As35Ta9S56 glass was studied in an ML model of a learned potential, where its density equals 3.4 g/cm³.

tetragonal RbNa7AgAs3 (space group No. 135) was studied in ML-r2SCAN+rVV10 (remark: without LO-TO splitting), where its highest zone-center phonon frequency equals 246 cm-1.

Within ML-DFT-r2SCAN, an amorphous SiO2/HfO2 stack with an oxide layer whose cations are 50% aluminum and 50% molybdenum (remark: a learned potential made the glass; this method failed a lab check; the HfO2 is largely crystalline) is found to have a threshold shift of 0.03 V.

monoclinic Cu8ScGa7O16 (space group No. 12) was studied in ML-DFT-r2SCAN, where its mean electron effective mass equals 0.5 m_e.

tetragonal RbBaTaNb4O9 (space group No. 99) was studied in ML-DFT-r2SCAN (remark: without LO-TO splitting), where its highest zone-center phonon frequency equals 698 cm-1.

Within ML-r2SCAN+rVV10 with HSE06 band edges, zinc-blende ZnTe (110) grown on rhombohedral ScSe (0001) is found to have a valence offset (film less substrate) of -0.6 eV.

Within ML-DFT-HSE06, the (0001) surface of Ca2VSbO6 (space group P-31c) (from the bulk band edges) is found to have an ionization energy of 4.3 eV.

Within ML-DFT-r2SCAN, tetragonal CaAgSF (space group No. 129) is found to have a static dielectric constant of 20.